Q: What does ML-r²SCAN give for a dilute Ni dopant in tantalum (Im-3m)?
A: The enthalpy of solution from the pure element is 0.19 eV.

Task: estimate the ML-r²SCAN result for a dilute Nb solute in In (I4/mmm).
Answer: enthalpy of solution from the pure element 1.20 eV

Q: What does ML-r²SCAN give for a dilute Mn dopant in fcc rhodium metal?
A: The enthalpy of solution from the pure element is -0.84 eV.

Task: estimate the ML-r²SCAN result for a dilute Ga dopant in fcc nickel.
Answer: enthalpy of solution from the pure element -0.98 eV